Estimates for ideal, clean interfaces

the Ti$_2$N(111)/PbTe(100) interface was studied in ML-predicted r2SCAN+rVV10 (remark: this method failed a lab check: work of separation), where its work of separation equals 2.03 J/m².
Within ML-predicted r2SCAN+rVV10, the LaSn$_3$(111)/TiTc(111) interface is found to have a work of separation of 3.02 J/m².